Rb2Ca2PdC6 (space group #164)
functional: ML-r2SCAN
total (electronic + ionic) dielectric constant: 11.0

interface between Pt2Ge and InGaAs2(001)
functional: ML-r2SCAN
specific interface energy γi: 0.47 J/m^2

β-(AlxGa1−x)2O3 (x = 0.375)/β-(AlxGa1−x)2O3 (x = 0.625) heterostructure (substrate: β-Al0.5In0.25Ga1.25O3(010))
functional: an ML model of a dielectric-dependent hybrid + spin-orbit coupling
remark: this method failed a lab check
VBM of the first layer relative to the second layer: 0.09 eV

Ir2InMg2 (space group #66)
functional: ML-r2SCAN
ΔHf: -0.36 eV per atom